| Compound | Symmetry | Case | Functional | Remark | (0/+) CTL above the VBM [eV] |
|---|---|---|---|---|---|
| Zn2SnGeAs4 | I-4 | Sb_{Sn} defect | ML-r2SCAN with HSE06 band edges | further charges may be stable | 0.87 |
| Ba3(AsO4)2 | R-3m | O_{i} defect | ML-DD-RSH-CAM | further charges may be stable | 2.65 |